Estimates from a network trained on simulations for known or invented materials (not calculations)

Sr12PoBi4O23 in No. 167 was studied in ML-r²SCAN, where its static εr equals 17.1.
Within ML-HSE06 + SOC, the InxGa1−xSb (x = 0.0625)–GaAs1−xSbx (x = 0.875) heterointerface on AlAs0.55Sb0.45(001) (remark: this method failed a lab check) is found to have a conduction band offset ΔEc (positive if lower in the first layer) of -0.04 eV.